Task: estimate the ML-r2SCAN+U result for LaCo2F7 (space group P2_12_12_1).
Answer: hole mass (along c) 32 m_e

Q: What does ML-r2SCAN shifted to the HSE06 gap give for RhGeS (space group P2_1/c)?
A: The direct absorption at 589 nm is 31.8 per μm.